# Machine-learning estimates (not simulated directly)

Task: estimate the ML-r2SCAN+rVV10 with HSE06 band edges result for LiCl(001) with an In(101) overlayer.
Answer: barrier height Φ_Bn 3.65 eV

Q: What does ML-DFT (r2SCAN) give for Cd3Si5Ni2As10O40 in Pnma, #62?
A: The hole effective mass is 14.0 m_0.

Task: estimate the ML-DFT (r2SCAN) result for CsSn6BiC2O16 in Cm, #8.
Answer: B_0 76 GPa

Task: estimate the ML-DFT (r2SCAN) result for SiO2–Al2O3 glass (87 mol% SiO2, 13 mol% Al2O3) (remark: a learned potential made the glass).
Answer: estimated E_g (with band tails) 4.94 eV

Q: What does ML-r2SCAN with HSE06 band edges give for a chromium-on-lutetium substitution in LuVO4 in I41/a, #88 (remark: further charges may be stable)?
A: The charge-state transition level (1-/0) referenced to the VBM is 3.38 eV.

Q: What does ML-r2SCAN+rVV10 give for 2L-Ni2AsSe2 (remark: this method failed a lab check)?
A: The work of separation is 0.415 J m-2.

Q: What does ML-HSE06 + spin-orbit coupling give for the interface of Ga0.5In0.5Sb with AlSb0.9375P0.0625, (001) orientation, at the in-plane lattice constant of GaP0.1875Sb0.8125 (remark: this method failed a lab check)?
A: The band offset VBM(In0.5Ga0.5Sb) − VBM(AlP0.0625Sb0.9375) is 0.67 eV.

Task: estimate the ML-DFT (r2SCAN) result for crystalline MoNbC2 on top of amorphous HfSiO4, with 7 interfacial O atoms per nm² (remark: a learned potential made the glass).
Answer: rigid work of separation 1.29 J m-2

Task: estimate the ML-r2SCAN+rVV10 result for Ta2O5–TiO2–ZrO2 glass (27.4 mol% Ta2O5, 40.8 mol% TiO2, 31.8 mol% ZrO2) (remark: a learned potential made the glass).
Answer: E_form -3.26 eV per atom

Task: estimate the ML-DFT (r2SCAN) result for the neutral titanium vacancy in MgGa2TiO6 in R3, #146 (Ti-rich).
Answer: energy of formation 15.06 eV

Task: estimate the ML-HSE06 + spin-orbit coupling result for CdS/In0.8125Ga0.1875As0.9375P0.0625 on GaSb(001) (remark: this method failed a lab check).
Answer: band offset VBM(CdS) − VBM(In0.8125Ga0.1875As0.9375P0.0625) -1.20 eV

Task: estimate the ML-DFT (r2SCAN) result for CaBiO2Cl in C2/m, #12.
Answer: B_0 41.5 GPa

Q: What does ML-DFT (r2SCAN) give for a (0 0 1)-oriented surface of Al2Rh3Ga5 in Ibam, #72?
A: The work function is 4.35 eV.

Q: What does an ML model of a dielectric-dependent hybrid + spin-orbit coupling give for the interface of BaTi0.5Sn0.5O3 with BiScO3, (001) orientation, at the in-plane lattice constant of BiScO3 (remark: this method failed a lab check)?
A: The band offset CBM(BiScO3) − CBM(BaSn0.5Ti0.5O3) is -0.33 eV.

Q: What does ML-r2SCAN with HSE06 band edges give for Ge on Se's site in Al2GeSe in I-42d (remark: further charges may be stable)?
A: The charge-state transition level (1-/0) referenced to the VBM is 0.55 eV.

Q: What does ML-r2SCAN with HSE06's shift give for Si0.59Al0.39Y0.02O0.79N0.67 glass (remark: a learned potential made the glass; this method failed a lab check)?
A: The estimated Tauc gap energy E_T is 5.09 eV.

Q: What does ML-r2SCAN with HSE06's shift give for K2O–SiO2–Li2O glass (58.6 mol% K2O, 27.6 mol% SiO2, 13.8 mol% Li2O) (remark: a learned potential made the glass; this method failed a lab check)?
A: The estimated Tauc gap energy E_T is 3.85 eV.

Task: estimate the ML model of a learned potential result for Ge14As31Se55 glass (at.%).
Answer: density (d) 4.15 g/cc

Task: estimate the ML-DFT (r2SCAN) result for Sr2Ni6As3 in P-62m, #189.
Answer: ω_p 2.51 eV

Q: What does ML-r2SCAN and r2SCAN+rVV10 give for Ba3Ca2Sn4S13 in Cmcm, #63?
A: The clamped-ion dielectric permittivity ε(∞) is 5.40.

Task: estimate the ML-r2SCAN+rVV10 result for the Zn(10-10)/ML PbI2 junction.
Answer: unrelaxed W_sep 0.25 J m-2

Task: estimate the ML-DFT (r2SCAN) result for a (0 0 1)-oriented surface of BNb3O9 in P21/m, #11 (from the bulk band edges).
Answer: ionization potential 8.42 eV

Q: What does ML-r2SCAN+rVV10 give for the neutral sulfur vacancy in BiZrS3 in R-3, #148 (S-rich)?
A: The energy of formation is 2.57 eV.

Task: estimate the ML-r2SCAN+U result for CuMnO3 in C2/m, #12.
Answer: estimated band-gap energy 0.79 eV